Estimates, from a fitted model

Columns: ML-estimated band gap energy [eV]; ML-estimated optical dielectric constant; ML-estimated Young's modulus E [GPa]; ML-estimated highest optical phonon frequency [cm⁻¹]
Cs2TaLiSe4 2.64, 3.97, 16, 394
KHg2Ta3O10 3.28, 4.47, 150, 921
Rb2HgPdCl6 2.13, 3.98, 25, 334
Tm2GeCl2O3 3.95, 4.09, 80, 645
Sn0.78Co0.22O2 2.80, 4.41, 240, 781
Na0.6SrAg0.4As 1.15, 8.5, 64, 207
Gd2MnZnS6 1.85, 7.3, 80, 379
KRb(AsSe4)2 1.91, 5.9, 21, 311
BaCr2K2O8 2.70, 3.48, 49, 929
CsLiHgSe2 1.80, 5.6, 35, 311
CuZn2GaTe4 1.50, 8.3, 64, 205
Bi0.4Sb0.6SeCl 1.67, 8.7, 31, 258
CsFeSe2 0.99, 5.5, 25, 283
Cs0.75K0.25Br 6.84, 2.67, 20, 99.6
Pd0.8Pt0.2IrF6 1.35, 3.84, 39, 606
KHSe0.97S0.03 (#11) 3.51, 3.13, 18, 2290
Ca0.02Mg1.98Ge 0.68, 14.3, 100, 258
Ta2.1Nb0.9SiTe6 0.06, 18.0, 71, 399
BeCu2SnTe3.8Se0.2 0.86, 11.1, 63, 464
Bi1.82Sb0.18Te1.3Se1.7 0.25, 27.4, 50, 164
Na0.94Li0.06MnO2 2.13, 4.25, 160, 644
Na3Ce2TiS8 1.69, 5.5, 52, 436
Cs2LiTm0.06Lu0.94Cl6 7.73, 2.84, 31, 292
Cd4Bi2I3 1.54, 8.8, 26, 154